At the ML-r²SCAN level, the (151) surface of BaSrRhAs (space group Amm2) shows an electron work function of 2.35 eV.
According to ML-r²SCAN, the (100) surface of ScB₆ (space group Pm3̄m) has an electron work function of 4.42 eV.
At the ML-r²SCAN level, the (101) surface of Co2Rh (space group I4/mmm) shows an electron work function of 4.49 eV.
At the ML-r²SCAN level, the (101) surface of NaAl₇Ge (space group P4/nmm) shows an electron work function of 3.75 eV.